This document contains no calculations or measurements, only machine-learned estimates of what each named method would give. Some random noise has been added.

With exchange and correlation described by estimated HSE06, the binding energy for an extra Au atom between lattice sites and the F_i defect on neighbouring sites in Hf0.5Zr0.5O2 in hafnia's polar orthorhombic form, with Hf and Zr in alternate (001) planes (remark: all defects neutral) is 1.6 eV.
In the case of the Ru(0001)/TaN(11-20) (ε-TaN structure) interface after the addition of 9.6 atoms/nm² of Zr (remark: not checked against measurements), the work of separation (relaxed, with the impurity staying on whichever surface gives the lower energy) from estimated r2SCAN is about 3.3 J/m2.
Estimated r2SCAN | the Ir(111)/MoB2(01-12) (rhombohedral MoB2 structure) interface after the addition of N at 5.8 atoms per nm² (remark: not checked against measurements) | separation energy per unit area (after relaxation, impurity kept on the side that minimizes the energy) | about 2.1 J/m²
The table lists the estimated r2SCAN+rVV10 relaxed separation work (lower of the values for leaving the impurity on the film or on the substrate) for the Cd(0001)/SiC(110) (zinc blende structure) interface with H at a coverage of 2/3 ML (remark: this method failed its lab check) as 0.6 J/m2.
Turning to Pt(111) in contact with Ti-ended 211 MAX-type Ti2AlC(0001) across an interface containing B impurities at 3.5e14 cm⁻² (remark: not checked against measurements), the estimated r2SCAN relaxed separation work (lower of the values for leaving the impurity on the film or on the substrate) amounts to 5.3 J/m².
Estimated r2SCAN dopant segregation energy (best interface site relative to the semiconductor interior, negative if the interface is preferred) for substitutional Te at the plane of contact between Pb and Ge(001) (remark: an idealized interface): about -2.41 eV.
We report the estimated r2SCAN+rVV10 relaxed separation energy per unit area for an overlayer of Au(111) on C49-type TiSi2(111) with 6.8e14 atoms/cm² of N at the buried interface (remark: this method has passed no lab check, and failed one on pairs that react) as 1.5 J/m2.
Here the relaxed work of separation (cost per unit area of detaching the film, with the impurity on the more favourable face) for an overlayer of CuAu(101) on Ru-ended caesium chloride-type RuSi(111) with 1.2e15 F atoms per square centimetre at the buried interface (remark: not checked against measurements) is given by estimated r2SCAN as 0.4 J/m2.
Here the work of adhesion (energy per area to part the interface into relaxed surfaces, leaving the impurity where the energy is lower) for the Ru(0001)/rock salt-type ZrC(110) stack with a sheet density of 9.6e14 Cr atoms per cm² between the layers (remark: this method has passed no lab check, and failed one on pairs that react) is given by estimated r2SCAN+rVV10 as about 4.95 J/m².
If you need the overall cluster binding energy (all species neutral, positive when more stable than the fully separated parts) for a complex of one vacancy and three Al and one S on adjoining lattice sites in germanium, estimated HSE06 gives about 3.6 eV.
The estimated r2SCAN value of the segregation energy per atom (most stable interface position minus a position inside the semiconductor) for an interface between Lu5Si3 (relaxed from COD 7222809) and Ge(001) containing one vanadium atom in an interstitial position (remark: an idealized interface) is -3.0 eV.
Property: interfacial segregation energy; system: a substitutional Te atom at the plane of contact between amorphous SnO2 and Si(001) (remark: an idealized interface; a learned potential made the glass); estimated r2SCAN value: -1.5 eV.
In the estimated r2SCAN description of the Bi(0001)/SiO2(110) (rutile structure) stack with 13.5 atoms of Si per square nanometre between the layers (remark: not checked against measurements), the relaxed separation energy per unit area is 0.5 J/m2.
The estimated HSE06 binding energy for a pair of adjacent defects in GaSb (F-43m) comprising one Co atom in place of a host Ga atom and Se substituting for Sb (remark: all defects neutral) is 0.9 eV.
For the work of separation (relaxed, with the impurity staying on whichever surface gives the lower energy) for the Au(111)/TaSi2(10-11) (C40 structure) interface with 1.8 atoms of C per square nanometre (remark: not checked against measurements), the estimated r2SCAN value is about 1.9 J/m².
For a system consisting of the N-on-Si substitution at the junction of GdSi2 and Si(110) (remark: an idealized interface), the estimated r2SCAN segregation energy (dopant energy at the best interface site minus that inside the semiconductor) is -4.1 eV.
Entry for the Ga_Si substitutional defect located at the Si(001)/MgIn boundary (remark: an idealized interface): estimated r2SCAN segregation energy (negative when the best interface site is more stable than a site inside the semiconductor) = -1.0 eV.
The value we adopt for the estimated r2SCAN best-site segregation energy of Gd on SiGe(110) with the Zn-on-Si substitution at the interface (remark: an idealized interface) is about -1.3 eV.
